Machine-learning estimates (not calculations).

## rhombohedral Ba3O12Ra3W2 [No. 148]
ML-r2SCAN results
remark: without LO-TO splitting
ω_max(Γ): 797 cm⁻¹